{"compound": "Ni₂Si₃ (nickel silicide)", "space_group": "Pnma", "method": "ML-r²SCAN", "formation energy with spin-orbit coupling [eV/atom]": -0.33}
{"compound": "Ca₅Bi₃O (calcium bismuth oxide)", "space_group": "I4/mcm", "method": "ML-r²SCAN+rVV10", "interband ε2 (0.5 eV)": 4.7}